A fitted model's guesses for materials that may not exist (not simulated directly):

When Clᵢ in CrO₂Cl₂ (#26) is calculated with ML-r2SCAN+rVV10 with HSE06 band edges (remark: further charges may be stable), the transition level ε(+/0) measured from the VBM is 1.6 eV.
When Sn_Zn in Li₂Zn₃S₄ (#111) is calculated with ML-HSE06 (remark: further charges may be stable), the transition level ε(+/0) measured from the VBM is 1.9 eV.
When Hᵢ in germanium monoxide (#129) is calculated with ML-HSE06 (remark: further charges may be stable), the transition level ε(+/0) measured from the VBM is 0.5 eV.
We ran ML-r2SCAN with HSE06 band edges on Gaᵢ in Ga₄Sn₃O₁₂ (#1) (remark: further charges may be stable) and found that its transition level ε(+/0) measured from the VBM is 3.4 eV.
We ran ML-r2SCAN+rVV10 with HSE06 band edges on Ni_Ag in K₂AgAlSb₂ (#72) (remark: further charges may be stable) and found that its transition level ε(+/0) measured from the VBM is 0.1 eV.
When C_Ga in gallium nitride (#186) is calculated with ML-r2SCAN with HSE06 band edges (remark: further charges may be stable), the transition level ε(+/0) measured from the VBM is 3.1 eV.
We ran ML-HSE06 on Mn_La in LAO (#167) (remark: further charges may be stable) and found that its transition level ε(+/0) measured from the VBM is 0.9 eV.
We ran ML-HSE06 on Cuᵢ in MgZrIrIn (#216) (remark: further charges may be stable) and found that its transition level ε(+/0) measured from the VBM is 1.2 eV.